Surrogate-model predictions

{"formula": "HfO2", "sg": "Pca21", "case": "C(i), q = +2, polar orthorhombic", "xc": "ML-estimated r2SCAN", "migration energy [eV]": 1.08}
{"formula": "tetragonal ZrO2", "case": "vacancy-mediated Ta_Zr (V_Zr partner) [-3]", "xc": "ML-predicted r2SCAN", "hopping barrier for long-range diffusion [eV]": 3.4}